Within ML-r²SCAN+rVV10 with HSE06 band edges, monoclinic Ga2O3(100) grown on MoSe2(0001), lattice match 2 is found to have a VBM of Ga2O3 relative to MoSe2 of -2.62 eV. NaLaP3H5 (Cc) was studied in ML-DFT-HSE06, where its estimated Eg equals 2.35 eV. rhombohedral PtRhTe3(0001) (R-3m, rhombohedral) was studied in ML-DFT-r2SCAN, where its work function equals 4.90 eV. Within ML-r²SCAN+rVV10, Pb(001) on a Mo-terminated A15-type Mo3Si(001) substrate (remark: this method failed a lab check) is found to have an interface separation energy of 1.96 J m⁻². YF3(010) grown on Si(110) was studied in ML-r²SCAN+rVV10 with HSE06 band edges, where its VBM of YF3 relative to Si equals -6.47 eV. tetragonal Ca2Ir4ZnGe3 (P-4m2, tetragonal) was studied in ML-DFT-r2SCAN, where its shear modulus of elasticity equals 46.2 GPa. Within ML-DFT-r2SCAN, triclinic Ga2S3 (P1, triclinic) is found to have a low-frequency dielectric constant of 9.0. Within an ML model of the study of a defect (r²SCAN, against HSE06's band edges, with one trapped carrier's self-interaction removed), Y replacing La (YLa) in monoclinic LaTa3O9 (P21/m, monoclinic) (remark: further charges may be stable) is found to have a defect formation energy (DFE) with EF at the center of the band gap, under defect-favoring growth conditions of 0.30 eV. orthorhombic Na2PbUF8 (Pmmm, orthorhombic) was studied in ML-r²SCAN+U, where its effective mass of electrons equals 22.1 m0. orthorhombic RhPO3 (Pnn2, orthorhombic) was studied in ML-DFT-r2SCAN, where its electronic contribution to the dielectric constant equals 5.66. Ca3ZnAl8O16 (Pm) was studied in ML-DFT-r2SCAN, where its estimated Eg equals 4.88 eV. Within ML-DFT-r2SCAN, Sc3Ni4P4 (Immm) is found to have a formation energy per atom of -1.16 eV per atom. Within ML-r²SCAN+rVV10, P21/c La2SiO5(010) on R-3m Ge4As2Te7(0001) (remark: this method failed a lab check) is found to have a work of separation per unit area of 0.35 J m⁻². Within ML-r²SCAN+rVV10, monoclinic Si6O2F4(0 1 0) (P21/c, monoclinic) is found to have a specific surface energy of 0.30 J m⁻². Within ML-r²SCAN, quasi-harmonic to first order, rhombohedral SrIr4 (R-3, rhombohedral) is found to have an average linear CTE at room temperature (r2SCAN) of 7.5 10⁻⁶/K. amorphous (SiO2)0.632(MgO)0.316(Al2O3)0.053 was studied in ML-r²SCAN+rVV10 (remark: a learned potential made the glass), where its Young's modulus equals 86 GPa.